Estimated by a model fitted to DFT

At the ML-r2SCAN level, Ge atom at an interstitial site in the +2 charge state in ZrO2 (P42/nmc) (tetragonal) shows a migration barrier of 1.95 eV. According to surrogate r2SCAN, As_Si with a neighbouring V_Si in the -2 charge state in 3C-SiC has a diffusion barrier of 3.31 eV. At the surrogate HSE06 level, mobile interstitial As [+3] in TiO2 (anatase) shows a migration barrier of 1.43 eV.